Estimates, from a fitted model

For each compound: ML-estimated thermionic work function [eV]; ML-estimated Debye temperature [kelvin]
Ag2SeI6 is 5.30, 116
CdFe1.48Co0.52As2 is 4.29, 263
Fe2 O1 Ti3 is 3.98, 465
Mn2GaAgBi4S10 is 5.18, 213
La0.54Ca0.46B6 is 2.77, 885
ZnS6O4 is 5.21, 230
Ba1 F1 K1 S1 (P4/nmm, no. 129) is 3.37, 258
Co4 Li10 O9 is 3.66, 541
TiN2 is 4.19, 904
La0.1Sr0.9B6 is 2.94, 804
TiN0.0194C0.9506 is 4.40, 944
Ag4W5O14 is 4.97, 334
Fe0.9V0.1 is 4.45, 447
Cl7 Tl4 is 5.23, 123
Cd4 Sn2 Te11 Tl2 is 5.23, 148
Zr1.03Se1.98C0.02 is 5.26, 218
Si8H12Ag2CdN16 is 5.09, 503
Ta2SiTe4 (P21/c) is 4.46, 190
Ba1 Li1 is 2.45, 139
Bi1 Br1 Ru1 is 4.49, 168
Ag2 Mg3 is 3.79, 285
Sr0.67La0.33B6 (Pm-3m, no. 221) is 2.53, 824
chromium(II) oxide is 4.33, 513
F11 La4 O11 Os1 Te3 is 5.33, 297